Values estimated by a neural network for real and hypothetical materials (not first-principles results)

a-Ga5Ge12Te83 was studied in ML-r2SCAN+D3 (remark: a learned potential made the glass), where its formation energy per atom equals 0.05 eV/atom.

Zr3Fe8Si [R3m] was studied in ML-r²SCAN, where its formation energy from the elements equals -0.20 eV/atom.